Estimated by a model fitted to DFT

Crystal; Theory; Remark; W_sep [J/m2]
hexagonal Ti2AlC (0001) on a tetragonal IrO2 (101) substrate; ML-r2SCAN+rVV10; -; 6.42
orthorhombic SrCO3 (001) on a hexagonal ScAl3C3 (0001) substrate; ML-r2SCAN+rVV10; -; 2.22
tetragonal BaTiO3 (100) on a cubic HgF2 (110) substrate; ML-r2SCAN+rVV10; -; 1.47
cubic BP (110) on a tetragonal SnO2 (100) substrate; ML-r2SCAN+rVV10; -; 3.63
tetragonal TaNi2 (112) on a hexagonal WSe2 (0001) substrate; ML-r2SCAN+rVV10; this method failed a lab check: work of separation; 1.17
R-3m MoB2(10-11) on P63/mmc Lu(0001); ML-r2SCAN+rVV10; -; 4.77
hexagonal VB2 (10-12) on a cubic YSb (100) substrate; ML-r2SCAN+rVV10; -; 2.55
La (111) on top of calcium hexaboride-structured LaB6 (111); ML-r2SCAN+rVV10; this method has passed no lab check, and failed one on pairs that react; 1.92